Approximate values from a learned model for materials that may not exist (not calculations).

cubic NdTe(100) contact to cubic SrS(100) by ML-r²SCAN+rVV10 with HSE06 band edges (remark: this method failed a lab check; 4f levels left out) => electron barrier 0.43 eV
hexagonal Ti(0001) contact to AlInO$_{3}$(110) [Pnma] by ML-r²SCAN+rVV10 with HSE06 band edges (remark: this method failed a lab check) => electron barrier 0.38 eV
monoclinic CuAl(001) contact to tetragonal BiOBr(001), fit 2 by ML-r²SCAN+rVV10 with HSE06 band edges (remark: this method failed a lab check) => electron barrier -0.57 eV
cubic LiTl(100) contact to trigonal Er$_{2}$O$_{2}$Se(01$\bar{1}$1) by ML-r²SCAN+rVV10 with HSE06 band edges (remark: this method failed a lab check; 4f levels left out) => electron barrier 0.67 eV
cubic NiSi$_{2}$(111) contact to trigonal SrMg$_{2}$As$_{2}$(0001) by ML-r²SCAN+rVV10 with HSE06 band edges (remark: this method failed a lab check) => electron barrier 0.80 eV
TiSi$_{2}$(010) [Fddd] contact to tetragonal InGaAs$_{2}$(001) [zincblende (100)] by ML-r²SCAN+rVV10 with HSE06 band edges (remark: this method failed a lab check) => electron barrier 0.15 eV
tetragonal NbIr(110) contact to tetragonal AlInAs$_{2}$(100) [zincblende (110)] by ML-r²SCAN+rVV10 with HSE06 band edges (remark: this method failed a lab check) => electron barrier 0.49 eV
P6/mmm TaB2(10-11) on R-3m MgAl2Se4(0001) by ML-r²SCAN+rVV10 with HSE06 band edges (remark: this method failed a lab check) => electron barrier 0.32 eV
Au(110)/BaNiO₃(10-10) interface by ML-r²SCAN+rVV10 with HSE06 band edges (remark: this method failed a lab check) => electron barrier 0.95 eV
R-3m Ti5Al2C3(0001) on Fm-3m MnS(100) by ML-r²SCAN+rVV10 with HSE06 band edges (remark: this method failed a lab check) => electron barrier 0.71 eV
cubic Ir(100) contact to monoclinic CaAl$_{4}$O$_{7}$(11$\bar{1}$) by ML-r²SCAN+rVV10 with HSE06 band edges (remark: this method failed a lab check) => electron barrier 2.95 eV
cubic VN(100) contact to cubic Li$_{2}$Se(111), fit 2 by ML-r²SCAN+rVV10 with HSE06 band edges (remark: this method failed a lab check) => electron barrier 2.06 eV
Im-3m W(110) on Pnma NdScO3(100) by ML-r²SCAN+rVV10 with HSE06 band edges (remark: this method failed a lab check; 4f levels left out) => electron barrier 1.89 eV
Pnma Ni3B(011) on C2/c SrAl4O7(110) by ML-r²SCAN+rVV10 with HSE06 band edges (remark: this method failed a lab check) => electron barrier 2.21 eV
orthorhombic TaNi$_{3}$(010) contact to tetragonal MgSiAs$_{2}$(110) by ML-r²SCAN+rVV10 with HSE06 band edges (remark: this method failed a lab check) => electron barrier 0.78 eV
Cmcm CaAg(010) on P4/nmm NdSF(001) by ML-r²SCAN+rVV10 with HSE06 band edges (remark: this method failed a lab check; 4f levels left out) => electron barrier -0.38 eV